CaCoF4 in C2/c by ML-r²SCAN → average electron effective mass 25.2 mₑ